Output of a DFT surrogate for possibly hypothetical materials (not calculations).

bilayer Nb3SiTe6 was studied in ML-r2SCAN+rVV10 (remark: this method failed a lab check), where its W_sep equals 0.36 J m-2.

a-Hf–Ta–Zr–Ti–O (13.4 at.% Hf, 13.1 at.% Ta, 3.1 at.% Zr, 1.6 at.% Ti and 68.8 at.% O) was studied in ML-r2SCAN+rVV10 (remark: a learned potential made the glass), where its formation energy equals -3.4 eV per atom.

BaF7Ta (space group No. 205) was studied in ML-r2SCAN, where its electron band mass equals 23 mₑ.

thorite (O4SiTh) was studied in ML-r2SCAN+rVV10, where its hole effective mass m_p* equals 2.1 mₑ.

Within ML-r2SCAN, a-Nb–Ta–Ti–O (11.8 at.% Nb, 11.5 at.% Ta, 6.2 at.% Ti and 70.5 at.% O) (remark: a learned potential made the glass) is found to have an ε(0) of 23.

a-Si–Ca–Y–O–N (28.2 at.% Si, 6.4 at.% Ca, 5.6 at.% Y, 36.4 at.% O and 23.3 at.% N) was studied in ML-r2SCAN+rVV10 (remark: a learned potential made the glass), where its E equals 118 GPa.

Within ML-r2SCAN+U, O5TaTiTl (space group No. 62) is found to have a hole effective mass m_p* of 2.6 mₑ.

1L-ZrS3 in contact with Sb(0001) was studied in ML-r2SCAN+rVV10, where its work per unit area to rigidly separate the interface equals 0.3 J m-2.